Surrogate-model predictions

* zinc-blende GaAs, Na on Ga's site next to Te on As's site: surrogate HSE06 binding energy (positive if they attract) (Fermi level at mid-gap) 0.86 eV
* cubic BN, nearest-neighbour configuration of an interstitial Li atom and the B_i defect: ML-HSE06 (remark: shallow levels aren't counted) +2/0 level, VBM-referenced 3.33 eV
* α-quartz SiO2, 1NN complex of Mg occupying one Si site with interstitial N: ML-predicted HSE06 binding energy of the complex formed via Mg_Si(-2) + N_i(-1) → Mg_Si–N_i(-3) -1.48 eV
* wurtzite GaN, Li-on-Ga substitution as a nearest neighbour of an extra Fe atom between lattice sites: ML-predicted HSE06 binding energy with the Fermi level at mid-gap 2.46 eV
* anatase TiO2, Be on the Ti sublattice directly beside Al at a site normally held by Ti: estimated HSE06 binding energy for E_F pinned at the conduction band's bottom -0.04 eV
* monoclinic HfO2 (P21/c), Mn_Hf-V_Hf pair: estimated HSE06 binding energy of the pair in charge state -3 0.69 eV
* YOF (R-3m), migration of interstitial tantalum, rhombohedral, charge +2: ML-r2SCAN energy barrier for diffusion (excluding formation) 1.79 eV
* β-Ga2O3, N_i interstitial beside Hf substituting for Ga: estimated HSE06 binding energy (positive if they attract) (Hf_Ga(+1) + N_i(-1) → Hf_Ga–N_i(0)) 1.04 eV
* Sc2O3 (Ia-3), Cl_O + V_O complex [+3], bixbyite: estimated HSE06 energy barrier for diffusion (excluding formation) 1.8 eV
* 4H-SiC, Si_C substitutional defect immediately neighbouring a single Mg atom replacing C: ML-estimated HSE06 (remark: shallow levels aren't counted) distance of the -1/-2 level below the conduction band 0.82 eV
* MgO (Fm-3m), I_O-H_i pair: surrogate HSE06 reaction energy gain for I_O(+1) + H_i(+1) → I_O–H_i(+2) 0.05 eV
* ZnTe (F-43m), vacancy of Zn next to interstitial Cu: ML-HSE06 pair binding energy (v_Zn(0) + Cu_i(+1) → v_Zn–Cu_i(+1)) 0.58 eV
* hexagonal La2O3, In on the La sublattice adjacent to a single Cu interstitial: estimated HSE06 reaction energy gain for In_La(0) + Cu_i(+3) → In_La–Cu_i(+3) 0.68 eV
* bixbyite In2O3, complex of an extra Li atom between lattice sites and Zr occupying one In site at nearest-neighbour separation: surrogate HSE06 Fermi-level-dependent binding energy at the host's own trapped hole's level -0.35 eV
* baddeleyite (ZrO2), P on O's site next to interstitial Co: ML-predicted HSE06 (remark: shallow levels aren't counted) ε(-1/-2) referenced to the valence band edge 4.92 eV
* wurtzite ZnO, Fe_i-H_i pair: ML-predicted HSE06 association energy for Fe_i(+1) + H_i(+1) → Fe_i–H_i(+2) -0.35 eV
* α-Al2O3 (R-3c), nearest-neighbour pair of interstitial Co and Hf occupying one Al site: surrogate HSE06 defect-pair binding energy for Hf_Al(+1) + Co_i(+3) → Hf_Al–Co_i(+4) -1.24 eV
* AlAs (F-43m), Mo_i carrying total charge +1, zinc-blende: ML-estimated r2SCAN kinetic barrier to long-range diffusion 1.39 eV
* diamond, arsenic at a carbon site paired with interstitial potassium: ML-predicted HSE06 reaction energy gain for As_C(+1) + K_i(+1) → As_C–K_i(+2) -1.36 eV
* zinc-blende CdTe (F-43m), C-on-Cd substitution next to the Li interstitial: ML-estimated HSE06 binding energy for all-neutral constituents 0.38 eV
* ZB InP, Si on In's site next to Ta on In's site: ML-estimated HSE06 complex binding energy, Si_In(+1) + Ta_In(0) → Si_In–Ta_In(+1) 0.04 eV
* zinc-blende BAs, interstitial Si with charge 0: ML-estimated HSE06 activation energy for migration 1.19 eV
* Si, mobile interstitial La [+1], diamond-cubic: ML-predicted r2SCAN hopping barrier for long-range diffusion 1.51 eV
* ceria (cerium(IV) oxide), complex formed by a vanadium interstitial defect and W on the Ce site: ML-HSE06 E_bind (W_Ce^2+ + vanadium_i^2+ → (W_Ce–vanadium_i)^4+, isolated defects minus complex) 0.18 eV